All results below come from a machine-learned surrogate that estimates what the named method would give; none is a calculation or measurement. Some random noise has been added.

In the surrogate r2SCAN meta-GGA description of an interstitial Mo atom at the interface of Pd3P (relaxed from COD 1539070) on SiGe(001) (remark: an idealized interface), the dopant segregation energy (best interface site relative to the semiconductor interior, negative if the interface is preferred) is -2.5 eV.
Going by surrogate r2SCAN meta-GGA, the segregation energy (energy change on moving the dopant from inside the semiconductor to its most stable interface site) for C at an interstitial site at the interface that Ge(001) forms with Mg (hcp) (remark: an idealized interface) should be -2.4 eV.
For the interface segregation energy (lowest-energy interface site minus semiconductor bulk site) for a single Ta interstitial at the junction of Ni3Si and Ge(111) (remark: an idealized interface), the surrogate r2SCAN meta-GGA value is about -3.5 eV.
Going by surrogate r2SCAN meta-GGA, the segregation energy per dopant atom for Zn substituting for Si at the interface that Si(001) forms with HfNi2Si2 (remark: an idealized interface) should be about -1.6 eV.
Question: For the CaSi/Ge(001) heterointerface hosting a single B interstitial (remark: an idealized interface), what is the interfacial segregation energy in surrogate r2SCAN meta-GGA? Answer: -3.4 eV.
The surrogate r2SCAN meta-GGA value of the interfacial dopant segregation energy for substitutional N located at the Si(001)/HfB2 boundary (remark: an idealized interface) is -3.3 eV.
The surrogate r2SCAN meta-GGA interfacial segregation energy for an interstitial Na atom at the interface of a-ZrO1.71N0.19 on SiGe3(001) (remark: an idealized interface; a learned potential made the glass) is -2.6 eV.
Here the interfacial segregation energy (energy at the preferred interface site, taking the semiconductor interior as zero) for one N atom in an interstitial position at the plane of contact between a-In0.8Nb0.2O1.7 and Si(001) (remark: an idealized interface; a learned potential made the glass) is given by surrogate r2SCAN meta-GGA as -1.95 eV.
Density functional theory with surrogate r2SCAN meta-GGA puts the segregation energy (final minus initial energy as the dopant leaves the semiconductor interior for the best interface site) for an interstitial Al atom located at the Ge(110)/Tl (hcp) boundary (remark: an idealized interface) at -2.61 eV.
At the surrogate r2SCAN meta-GGA level, the segregation energy (negative when the best interface site is more stable than a site inside the semiconductor) for TiPt8 on Si(110) with the Se_Si substitutional defect at the interface (remark: an idealized interface) is about -2.00 eV.
Result for an interstitial Pt atom at the interface that Si(001) forms with RhGa (remark: an idealized interface), surrogate r2SCAN meta-GGA level, interface segregation energy (referenced to the dopant inside the semiconductor, negative if the best interface site attracts it): about -2.6 eV.
